Machine-learning estimates, not calculations

Ir(100) [Fm-3m] on top of ErSb(100) [Fm-3m] was studied in surrogate r²SCAN+rVV10, where its ideal work of separation (W_sep) equals 3.35 J m⁻².

Zn(0001) [P63/mmc] on top of Sr2NBr(10-14) [R-3m] was studied in surrogate r²SCAN+rVV10 (remark: this method failed a lab check: work of separation), where its ideal work of separation (W_sep) equals 0.99 J m⁻².

Within surrogate r²SCAN+rVV10, P-6m2 WC(10-10) on Pm-3m BaMoO3(100) is found to have an ideal work of separation (W_sep) of 3.22 J m⁻².

YAg(110) [Pm-3m] on top of RbTbSe2(0001) [R-3m] was studied in surrogate r²SCAN+rVV10 (remark: this method failed a lab check: work of separation), where its ideal work of separation (W_sep) equals 0.35 J m⁻².

Within surrogate r²SCAN+rVV10, MnSe(100) [Fm-3m] on top of CaZnF4(001) [I41/a] is found to have an ideal work of separation (W_sep) of 1.09 J m⁻².

In(110) [I4/mmm] on top of Zr(10-10) [P63/mmc] was studied in surrogate r²SCAN+rVV10, where its ideal work of separation (W_sep) equals 2.51 J m⁻².

Within surrogate r²SCAN+rVV10, Cr5B3(101) [I4/mcm] on top of CdP2(110) [Pna21] (remark: this method failed a lab check: work of separation) is found to have an ideal work of separation (W_sep) of 3.14 J m⁻².

LaH2(111) [Fm-3m] on top of LaB6(111) [Pm-3m] was studied in surrogate r²SCAN+rVV10, where its ideal work of separation (W_sep) equals 1.5 J m⁻².